Estimates from a network trained on simulations for real and hypothetical materials.

Zr4CrO8 (Pm) by ML-HSE => predicted band gap E_g 0.84 eV
amorphous GeAsTeSe (atomic ratio Ge:As:Te:Se = 34:8:45:13) by ML-HSE (remark: a learned potential made the glass) => predicted E_g excluding tail states 1.37 eV
Pnna BiNbO4(010) on P21 ThCO4(001) [ferroelectric hafnia (100)] by ML-r²SCAN+rVV10 (remark: this method failed a lab check) => separation work 0.66 J m⁻²
amorphous Si24.3B9.4La5.5O40.1N20.7 by ML-r²SCAN (remark: a learned potential made the glass) => dielectric constant κ (static) 8.0
amorphous Ta57Si32Mg11 oxide by ML-r²SCAN (remark: a learned potential made the glass) => ΔE_form -2.94 eV per atom
BiGaBa (P3m1) by ML-r²SCAN => optical dielectric constant 25.1
MoCuCsS4 (I-4), (310) slab by ML-RPBE => DFT (RPBE) adsorption energy for H* 0.27 eV
GaMg6LiO8 (Fm-3m), (111) slab by ML-r²SCAN => E_surf 2.26 J m⁻²
amorphous PSeS (atomic ratio P:Se:S = 28:39:33) by ML-r²SCAN+rVV10 (remark: a learned potential made the glass) => gravimetric density 3.07 g/cm^3
palladium(IV) fluoride (Fdd2), at 300 K by ML-r²SCAN => isotopically pure κ_ph 3.7 W/(m·K)
tetragonal barium orthoplumbate (001)/rhombohedral nickel bromide (0001) junction by ML-r²SCAN+rVV10 (remark: this method failed a lab check) => separation work 0.34 J m⁻²
ThBe2Er2S7 (P-42_1m), (201) slab by ML-r²SCAN => E_surf 0.67 J m⁻²
cubic zinc sulfide (110)/hexagonal indium nitride (10-10) junction by ML-r²SCAN+rVV10 (remark: this method failed a lab check) => separation work 0.96 J m⁻²
amorphous Al18.6Sc9.1Hf8Si2.3O62 by ML-r²SCAN+rVV10 (remark: a learned potential made the glass) => gravimetric density 4.88 g/cm^3
amorphous ZrS (atomic ratio Zr:S = 9:91) by ML-r²SCAN (remark: a learned potential made the glass) => dielectric constant κ (static) 6.35
amorphous Zn28.2Ge10.3Sn4.3O57.3 by ML-r²SCAN (remark: a learned potential made the glass) => dielectric constant κ (static) 12.0
Zn6Li2KCs3Sb3P3 (C2/c) by ML-r²SCAN+rVV10 => hole eff. mass 0.49 m0
Ti10Si3Ir10 (I-42m) by ML-GGA-PBEsol => bulk modulus 235 GPa
ErKO2 (R-3m), nitrogen substituting for oxygen (NO) by ML-r²SCAN with HSE06 band edges (remark: further charges may be stable; 4f levels left out) => (1+/0) level relative to the valence band maximum 1.37 eV
Al6Si2Pb7Se6S18 (C2/m) by ML-r²SCAN+rVV10 => electron effective mass m* 0.81 m0
BaCaAl4O8 (Imm2) by ML-r²SCAN (remark: without LO-TO splitting) => top zone-centre optical mode 908 cm⁻¹
WYRa2O6 (R-3m), (10-14) slab by ML-r²SCAN => IP 2.45 eV
Ca4Tl4Ge6WO21 (P4/n) by ML-r²SCAN => predicted band gap E_g 2.75 eV
amorphous alumina with a FeRe overlayer by ML-r²SCAN (remark: a learned potential made the glass) => work of adhesion W_ad for rigid separation 2.13 J m⁻²